formula; symmetry; case; theory; remark; result
interface between Bi(0001) and Bi2O3(−101); -; -; ML-r²SCAN+rVV10; this method failed a lab check; work of separation 0.3 J m⁻²
C12H17Sb4O6P; Pmn2_1; -; ML-r²SCAN+rVV10; -; hole mass 2.8 mₑ
P; R-3m; Cu at infinite dilution; ML-r²SCAN+rVV10; -; solution energy relative to the elemental solute 0.9 eV
Ca6Pr3Cu6Ge8; P6_3/mmc; -; ML-r²SCAN; -; bulk modulus B 66 GPa
Ba5Ga2Ni4O16; C2/m; -; ML-HSE; -; estimated band gap 2.6 eV
amorphous SiO2/HfO2 with a dipole layer of Sn oxide; -; -; ML-r²SCAN; "a learned potential made the glass; this method failed a lab check; the HfO2 is largely crystalline"; gate threshold voltage shift -0.02 V
Fe2Zn2O5; Cmc2_1; -; ML-r²SCAN, quasi-harmonic to first order; -; mean linear thermal expansion coefficient at room temperature from r2SCAN 5 ×10⁻⁶ K⁻¹
Y2Mn4In3CoPd10; I4/mmm; -; ML-r²SCAN; -; modulus of rigidity (G) 43 GPa